According to ML-DFT-r2SCAN, Hf₂Te₃N₂O₁₀ in P2₁ has an estimated band gap of 3.00 eV.